Estimated by a model fitted to DFT

We ran surrogate r2SCAN+rVV10 on K2MgH4(001) with an YSi(001) overlayer (remark: this method failed a lab check: work of separation) and found that its work of separation is 0.6 J/m².